Machine-learning estimates, not calculations

ML-HSE06 run on tetragonal SrTiO3 in I4/mcm, interstitial F next to interstitial F finished: complex binding energy for Fermi level at the host's own trapped hole's level (positive if bound) = 0.52 eV
ML-estimated HSE06 run on α-SnO in P4/nmm, Mg on Sn's site next to Mg on Sn's site (remark: shallow levels aren't counted) finished: E(0/2-) - E_VBM = 0.44 eV
estimated HSE06 run on monoclinic ordered Hf0.5Zr0.5O2 in Pc, #7, Mg_Hf-Cu_Hf complex, an ordered alloy finished: complex binding energy for (Cu_Hf–Mg_Hf)[4-] from Cu_Hf[2-] + Mg_Hf[2-] (positive if bound) = -0.22 eV
ML-estimated HSE06 run on α-quartz SiO2 in P3221, F on O's site next to interstitial N finished: complex binding energy for (F_O–N_i)[2-] from F_O[1-] + N_i[1-] (positive if bound) = -0.2 eV
ML-estimated r²SCAN run on zincblende aluminum arsenide, Si_i diffusion, neutral finished: migration barrier = 0.89 eV
ML-HSE06 run on cubic Sc2O3 in Ia-3, Cl on O's site next to Y on Sc's site finished: complex binding energy for (Cl_O–Y_Sc)[0] from Cl_O[0] + Y_Sc[0] (positive if bound) = 0.26 eV
ML-estimated r²SCAN run on In2O3 in Ia-3, Ga migration by the vacancy mechanism, bixbyite, on In's site, paired with a vacancy of In, charge -3 finished: migration barrier = 2.13 eV
surrogate HSE06 run on wurtzite zinc oxide in P6_3mc, #186, complex of a vanadium interstitial defect and a Fe interstitial defect finished: complex binding energy for (Fe_i–vanadium_i)[3+] from Fe_i[1+] + vanadium_i[2+] (positive if bound) = -0.52 eV
ML-HSE06 run on cubic yttrium oxide, W_Y-Cu_Y complex finished: complex binding energy for (Cu_Y–W_Y)[2-] from Cu_Y[2-] + W_Y[0] (positive if bound) = 0.51 eV
ML-estimated HSE06 run on BAs in F-43m, La migration by the vacancy mechanism, zinc-blende, on B's site, paired with a vacancy of B, charge +3 finished: migration barrier = 4.11 eV
surrogate r²SCAN run on 4H-silicon carbide, Bi–vacancy pair moving on the C sublattice, -1 charge state finished: migration barrier = 4.75 eV
surrogate HSE06 run on monoclinic IGZO (InGaZnO4) in P2/m, #10, Zn_Ga-Sc_In complex, an ordered alloy (remark: shallow levels aren't counted) finished: E(1+/0) - E_VBM = 0.1 eV
ML-estimated HSE06 run on wurtzite beryllium oxide in P6_3mc, #186, V_O-Li_Be complex finished: complex binding energy for neutral defects (positive if bound) = 4.82 eV
ML-predicted HSE06 run on diamond (carbon), Fe_i-As_C complex finished: complex binding energy for (As_C–Fe_i)[0] from As_C[1+] + Fe_i[1-] (positive if bound) = 2.41 eV
ML-estimated HSE06 run on corundum (alumina), Te_O-Li_Al complex finished: complex binding energy for (Li_Al–Te_O)[1-] from Li_Al[2-] + Te_O[1+] (positive if bound) = 1.96 eV
ML-estimated HSE06 run on baddeleyite (zirconia), Ti_Zr-Ba_Zr complex (remark: shallow levels aren't counted) finished: E(2-/3-) - E_VBM = 4.38 eV